# Neural-network predictions (not simulated directly)

[ML-r2SCAN with HSE06 band edges] gallium niobate in C2/m, no. 12, interstitial H atom, in the growth limit that most favours this defect (remark: further charges may be stable): defect formation energy at mid-gap = 0.03 eV
[ML-r2SCAN+rVV10, without spin-orbit coupling, over all directions] K5Sc3Ga2Te6Se4 in R3: electron band mass = 0.95 m_e
[ML-HSE06] C36H34S2NiO6 in P-1: estimated bandgap = 3.17 eV
[ML-r2SCAN+rVV10] Ba8Be4Te3S9 in P21: isotopically pure average lattice thermal conductivity at 300 K (r2SCAN, BTE) = 0.98 W/m-K
[ML-r2SCAN] MgTi2Rh3 in P4/mmm: bulk elastic modulus = 164 GPa
[ML-r2SCAN+rVV10] LiIn2SbSe2 in I-4m2, (116) surface: E_surf = 0.51 J/m2
[ML-HSE06] BiK2NaO4 in Fddd, no. 70: high-frequency dielectric constant ε∞ = 3.00
[ML-HSEsol] CdHgS3Zn in Cm, no. 8: static dielectric constant = 11.1
[an ML model of a dielectric-dependent hybrid with spin–orbit coupling] junction between SrSnO3 and La0.5Y0.5Ga0.5Sc0.5O3, strained to NdScO3 (001) (remark: this method failed a lab check): conduction-band offset (second layer minus the first layer) = 2.78 eV
[ML-PBEsol] Ag3Pd in Cmce, no. 64: shear modulus = 41.1 GPa
[ML-r2SCAN] Ag2CaSr in Pmma, no. 51: shear modulus = 14.5 GPa
[ML-r2SCAN with HSE06 band edges] MoNi4/Ge(111) (remark: this method failed a lab check): barrier height ΦBn = 0.62 eV